At the ML-HSE06 with spin–orbit coupling level, the In0.3125Ga0.6875As0.75Sb0.25–GaSb heterointerface (substrate: GaSb(001)) (remark: this method failed a lab check) shows a conduction band offset ΔE_c (positive if lower in the first layer) of 0.71 eV.

At the ML-r²SCAN+rVV10 level, an Au(111)/Sn-terminated Ti2SnC(0001) stack (remark: this method failed a lab check) shows a work of separation of 1.92 J m⁻².

At the ML-r²SCAN+D3 level, amorphous Sb13Si10Se77 (remark: a learned potential made the glass) shows a per-atom formation energy of -0.13 eV atom⁻¹.

According to ML-r²SCAN+rVV10, tetragonal PbTiO3(100) deposited on KAs(001) (remark: this method failed a lab check) has a work of separation of 0.78 J m⁻².

According to ML-HSE06, a Sr2BeTeO6(0 0 1) slab (space group C2/m) (from the bulk band edges) has a valence band maximum below the vacuum level of 5.76 eV.

According to ML-PBEsol, the (010) surface of LuTa2C2 (space group Immm) has a surface energy of 2.17 J m⁻².

According to ML-r2SCAN, ZrRu on amorphous Al2O3 (remark: a learned potential made the glass; this method failed a lab check) has a WF_eff of 3.73 eV.

At the ML-HSE06 with spin–orbit coupling level, the In0.625Al0.375As0.75P0.25–Ga0.875Al0.125As heterointerface (substrate: In0.375Ga0.625As(110)) (remark: this method failed a lab check) shows a valence band offset ΔE_v (positive if lower in the second layer) of -0.24 eV.

At the ML-r²SCAN+rVV10 level, bilayer NiS2 (remark: this method failed a lab check) shows a work of separation of 0.448 J m⁻².

At the ML-r2SCAN level, YZn on AlGaSb2(001) shows an areal energy density of the interface of -0.72 J m⁻².

At the ML-optB86b-vdW level, a Bi2Ge3Se6(1 0 2) slab (space group P2_1) shows a surface energy of 0.30 J m⁻².

According to ML-r2SCAN, niobium tin carbide (space group C2/m) has a compression modulus of 163 GPa.

At the ML-r²SCAN+rVV10 with HSE06 band edges level, a Sn-on-Pd antisite defect in Pd2SnS6 (space group C2/m) (in the growth regime where the defect forms most readily) (remark: further charges may be stable) shows a defect formation energy at mid-gap of 0.01 eV.

At the ML-r²SCAN+rVV10 level, MgF2(110) deposited on Al2Ge2O7(100) (remark: this method failed a lab check) shows a work of separation of 0.82 J m⁻².

According to ML-HSE06, Ti on Ta's site in Ta6O13(TeO3)2 (space group P63/m) (remark: further charges may be stable) has a (−1/0) acceptor level above the valence band of 0.81 eV.

At the ML-r2SCAN level, a dilute Ag solute in Zr (space group P6/mmm) shows a solution energy relative to the elemental solute of 0.29 eV.

According to ML-RPBE, the (30-34) surface of BiRhAu6 (space group P63/mcm) has a RPBE-calculated hydrogen adsorption energy ΔE_H* of -0.02 eV.

At the ML-r2SCAN level, Ca4ReN4 (space group P-1) shows a ΔE_f of -0.99 eV atom⁻¹.

According to ML-HSE06, H-site Ni in C5H4O3N2S2 (space group P-1) (remark: further charges may be stable) has a (−1/0) acceptor level above the valence band of 2.20 eV.

According to ML-r²SCAN with HSE06's shift, amorphous silicon germanium aluminum calcium oxynitride (Ge/(Si+Ge+Al+Ca) = 0.14, Al/(Si+Ge+Al+Ca) = 0.12, Ca/(Si+Ge+Al+Ca) = 0.08, N/(N+O) = 0.45) (remark: a learned potential made the glass; this method failed a lab check) has an estimated Tauc gap of 4.68 eV.

According to ML-r2SCAN, Ti3Si (space group Amm2) has a modulus of elasticity in shear of 68 GPa.

At the ML-r²SCANh level, Sr4Mg4Pb3O11 (space group R3) (remark: without LO-TO splitting) shows a highest optical phonon frequency at Γ of 664 cm^-1.

According to ML-r2SCAN, LaY4MgAgSn (space group P4/nmm) has a modulus of elasticity in shear of 28.7 GPa.

At the ML-r2SCAN level, crystalline AuRh/Al2O3 (remark: a learned potential made the glass; this method failed a lab check) shows a WF_eff of 5.32 eV.